Estimated by a model fitted to DFT

[surrogate r²SCAN+rVV10] B2 HoMg (110)/hexagonal Nb2GaC (10-10) junction: ideal work of separation = 2.3 J m-2
[surrogate r²SCAN+rVV10] Rh(111) on TaN-ended TaN(0001) (ε-TaN structure) (remark: this method has passed no lab check, and failed one on pairs that react): ideal work of separation = 3.2 J m-2
[surrogate r²SCAN+rVV10] Cmcm TiSi2(010) on Fd-3m Ca2Nb2O7(110) (remark: this method failed a lab check: work of separation): ideal work of separation = 1.8 J m-2
[surrogate r²SCAN+rVV10] rutile RuO2 (100)/stannite Cu2CdSnTe4 (001) junction (remark: this method failed a lab check: work of separation): ideal work of separation = 0.6 J m-2
[surrogate r²SCAN+rVV10] P63/mmc WB2(10-12) on Im-3m Na(110): ideal work of separation = 1.6 J m-2
[surrogate r²SCAN+rVV10] cubic LaSb (100)/TaN (10-11) (P-62m) junction: ideal work of separation = 1.9 J m-2
[surrogate r²SCAN+rVV10] β-Mo2N (001)/cubic LaMg2 (100) junction: ideal work of separation = 2.8 J m-2
[surrogate r²SCAN+rVV10] orthorhombic Ni2Ge (100)/orthorhombic NiGe (101) junction: ideal work of separation = 2.8 J m-2
[surrogate r²SCAN+rVV10] tetragonal Pd4Se (100)/orthorhombic TlI (010) junction (remark: this method failed a lab check: work of separation): ideal work of separation = 1.3 J m-2
[surrogate r²SCAN+rVV10] Cd (0001)/BeO (10−10) interface (remark: this method failed a lab check: a work of adhesion's change between two substrates): ideal work of separation = 0.4 J m-2
[surrogate r²SCAN+rVV10] fcc Co (110)/cubic Lu2Ti2O7 (110) junction (remark: this method failed a lab check: work of separation): ideal work of separation = 1.4 J m-2
[surrogate r²SCAN+rVV10] tetragonal TiAl3 (101)/rhombohedral LiPb (10-11) junction: ideal work of separation = 1.8 J m-2
[surrogate r²SCAN+rVV10] P-31c Ti3O(10-10) on P63/mmc Ti2InN(0001): ideal work of separation = 3.6 J m-2
[surrogate r²SCAN+rVV10] CsCl-type NdCd (100)/cubic TmMg (100) junction: ideal work of separation = 2.7 J m-2
[surrogate r²SCAN+rVV10] Fm-3m Rb2O(111) on Fm-3m LiI(110): ideal work of separation = 0.3 J m-2
[surrogate r²SCAN+rVV10] R-3m PdCoO2(01-12) on Cc Ga2Se3(010) (remark: this method failed a lab check: work of separation): ideal work of separation = 0.8 J m-2